# Approximate values from a learned model for possibly hypothetical materials

amorphous Fe-H (19 at.% H, balance Fe, mass density 2.329 g cm⁻³) / ML-DFT-r2SCAN (remark: a learned potential made the glass) / static dielectric constant ε_0 12.9